Surrogate-model predictions

film of YNi₂ (111) [Fd3̄m] on TiSi₂ (010) [Fddd] / ML-r2SCAN+rVV10 / work of separation 3.67 J/m²
P63/mmc Mg(0001) on Pa-3 PdSb2(111) / ML-r2SCAN+rVV10 / work of separation 2.26 J/m²